Machine-learning estimates, not calculations

ML-estimated r2SCAN+rVV10 predicts that C2/m Zn2V2O7(111) on P-3m1 ZrS2(0001) has a W_sep of 0.22 J/m².
ML-estimated r2SCAN+rVV10 gives Fm-3m Mg2Sn(111) on P63/mmc Al5C3N(0001) a W_sep of 0.64 J/m².
ML-estimated r2SCAN+rVV10 predicts that the rhombohedral Ti8C5(01-12)/tetragonal Ba2CaWO6(110) interface (remark: this method failed a lab check: work of separation) has a W_sep of 2.76 J/m².
ML-estimated r2SCAN+rVV10 predicts that the orthorhombic CuTe(001)/tetragonal NbAs(001) interface has a W_sep of 2.21 J/m².